# Predictions of a model fitted to DFT for materials that may not exist (not first-principles results)

With ML-r²SCAN+rVV10 with HSE06 band edges, we obtain for BaMg2As2 (10-11) [P-3m1] with a TiSi2 (111) [Fddd] overlayer (remark: this method failed a lab check) a ΦBn of 0.69 eV.
Calculations on Fm-3m Rh(100) on Fm-3m Mg2Si(110) with ML-r²SCAN+rVV10 with HSE06 band edges (remark: this method failed a lab check) yield a ΦBn of 0.16 eV.
Calculations on SnNb2O6 (11-1) [C2/c] with a Fe (111) [Im-3m] overlayer, fit 2 with ML-r²SCAN+rVV10 with HSE06 band edges (remark: this method failed a lab check) yield a ΦBn of 0.48 eV.
With ML-r²SCAN+rVV10 with HSE06 band edges, we obtain for BaO (100) [Fm-3m] with a Ni3S2 (01-12) [R32] overlayer (remark: this method failed a lab check) a ΦBn of 1.02 eV.
Calculations on MnTe (0001) [P6_3/mmc] with an Al (100) [Fm-3m] overlayer with ML-r²SCAN+rVV10 with HSE06 band edges (remark: this method failed a lab check) yield a ΦBn of 0.73 eV.
Calculations on P63/mmc Tm(10-10) on I4mm BaSrTi2O6(100) [perovskite (110)], fit 3 with ML-r²SCAN+rVV10 with HSE06 band edges (remark: this method failed a lab check; 4f levels left out) yield a ΦBn of 0.02 eV.
With ML-r²SCAN+rVV10 with HSE06 band edges, we obtain for GeS (001) [Pnma] with a TiTc (100) [Pm-3m] overlayer, fit 3 (remark: this method failed a lab check) a ΦBn of 1.01 eV.
Calculations on Y2O3 (110) [Ia-3] with a TiW (110) [Fd-3m] [bcc (110)] overlayer with ML-r²SCAN+rVV10 with HSE06 band edges (remark: this method failed a lab check) yield a ΦBn of 1.16 eV.
Calculations on InSb (110) [F-43m] with a Pt3Ge2 (001) [Pnma] overlayer with ML-r²SCAN+rVV10 with HSE06 band edges (remark: this method failed a lab check) yield a ΦBn of -0.14 eV.
With ML-r²SCAN+rVV10 with HSE06 band edges, we obtain for Fm-3m ScSb(100) on F-43m ErNiSb(110) (remark: this method failed a lab check; 4f levels left out) a ΦBn of 0.20 eV.
Calculations on InAs (111)A [F-43m] with an YZn (110) [Pm-3m] overlayer with ML-r²SCAN+rVV10 with HSE06 band edges (remark: this method failed a lab check) yield a ΦBn of -0.27 eV.
With ML-r²SCAN+rVV10 with HSE06 band edges, we obtain for Fe3Al2Si3 (001) [P-1] with a Pa (110) [I4/mmm] overlayer (remark: this method failed a lab check) a ΦBn of 0.80 eV.
Calculations on P-6m2 WC(10-10) on F-43m ZnSe(110) with ML-r²SCAN+rVV10 with HSE06 band edges (remark: this method failed a lab check) yield a ΦBn of 0.61 eV.
Calculations on ZnF2 (110) [P4_2/mnm] with a NiSi2 (110) [Fm-3m] overlayer with ML-r²SCAN+rVV10 with HSE06 band edges (remark: this method failed a lab check) yield a ΦBn of 1.29 eV.
With ML-r²SCAN+rVV10 with HSE06 band edges, we obtain for GeTe (100) [Fm-3m] with a DyH2 (110) [Fm-3m] overlayer (remark: this method failed a lab check; 4f levels left out) a ΦBn of 0.01 eV.
Calculations on BaCu2O2 (001) [I4_1/amd] with a TaN (10-10) [P-6m2] overlayer with ML-r²SCAN+rVV10 with HSE06 band edges (remark: this method failed a lab check) yield a ΦBn of 1.68 eV.
With ML-r²SCAN+rVV10 with HSE06 band edges, we obtain for Fm-3m Cu(110) on Cmce Ba2PdF6(111) (remark: this method failed a lab check) a ΦBn of 1.31 eV.
Calculations on Pm-3m ScRh3(100) on P31c Si3N4(10-10) with ML-r²SCAN+rVV10 with HSE06 band edges (remark: this method failed a lab check) yield a ΦBn of 3.94 eV.
Calculations on NbO2 (100) [I4_1/a] with a Ru (10-10) [P6_3/mmc] overlayer with ML-r²SCAN+rVV10 with HSE06 band edges (remark: this method failed a lab check) yield a ΦBn of 0.58 eV.
Calculations on SrZrO3 (100) [Pm-3m] with a Cu (111) [Fm-3m] overlayer with ML-r²SCAN+rVV10 with HSE06 band edges (remark: this method failed a lab check) yield a ΦBn of 1.82 eV.
Calculations on BaNiO3 (10-10) [P6_3/mmc] with a Ni3P (110) [I-4] overlayer with ML-r²SCAN+rVV10 with HSE06 band edges (remark: this method failed a lab check) yield a ΦBn of 0.56 eV.
Calculations on Mg2Si (111) [Fm-3m] with a ScRh3 (111) [Pm-3m] overlayer with ML-r²SCAN+rVV10 with HSE06 band edges (remark: this method failed a lab check) yield a ΦBn of -0.01 eV.
Calculations on AlGaAs2 (001) [P-4m2] [zincblende (100)] with a ZrSi2 (010) [Cmcm] overlayer with ML-r²SCAN+rVV10 with HSE06 band edges (remark: this method failed a lab check) yield a ΦBn of 0.91 eV.
With ML-r²SCAN+rVV10 with HSE06 band edges, we obtain for Rb2PtS2 (001) [Immm] with a Be (10-11) [P6_3/mmc] overlayer (remark: this method failed a lab check) a ΦBn of 2.03 eV.